# Properties predicted by machine learning (not first-principles results)

Sc3Si5 on BAs(001) / ML-r2SCAN with HSE06 band edges (remark: this method failed a lab check) / n-type barrier height 1.1 eV
AuK$_{2}$AsS$_{4}$ (P2$_{1}$/m), V$_\text{S}^{0}$ defect, S-rich / ML-r²SCAN / formation enthalpy 0.6 eV
Sn$_{4}$AuCa$_{5}$ (P4/mmm) / ML-GGA-PBEsol / B$_{0}$ 46 GPa
Au$_{4}$VSb$_{3}$ (Cmmm) / ML-GGA-PBEsol / elastic shear modulus 26 GPa
amorphous Ge22As7S48Te23 / ML-r2SCAN with HSE06's shift (remark: a learned potential made the glass; this method failed a lab check) / estimated optical band gap (Tauc) 1.3 eV
monolayer BiOI on In(001) / ML-r2SCAN+rVV10 / unrelaxed work of separation W$_{sep}$ 0.3 J/m2
AlAuHf$_{4}$C$_{2}$ (P$\bar{6}$m2) / ML-r²SCAN / estimated energy gap 0.0 eV
NbLaF$_{7}$ (C2/c) / ML-r2SCAN+rVV10 / hole effective mass m$_{p}$* 26 mₑ
NiThSi$_{3}$ (Cmmm) / ML-r²SCAN / elastic shear modulus 94 GPa
non-crystalline germanium-antimony-selenium-sulfur (47 at.% Ge, 32 at.% Sb, 6 at.% Se and 15 at.% S) / ML-r2SCAN+rVV10 (remark: a learned potential made the glass) / formation energy 0.0 eV atom⁻¹
Li6Sc4TiIn4Pt5 (Ima2) / ML-r²SCAN / bare plasma frequency ω$_{pl}$ 2.0 eV
Sr4Nb2O9 (P63/m) / ML-HSE06 with spin-orbit coupling where it matters, over all directions / m$_{e}$* 2.1 mₑ
CuGaGeP3 (P-1), (110) surface / ML-r2SCAN+rVV10 / E$_{surf}$ 0.9 J/m2
Te in the Cu matrix (T = 400 K) / ML-r²SCAN / free energy change per solute atom on segregation from the bulk to grain boundaries -1.0 eV
N$_{2}$H$_{8}$S$_{2}$O$_{5}$ (Pnma) / ML-HSE / high-frequency dielectric constant ε$_{∞}$ 2.3
S in the Ta matrix (T = 800 K) / ML-r²SCAN / free energy change per solute atom on segregation from the bulk to grain boundaries -2.3 eV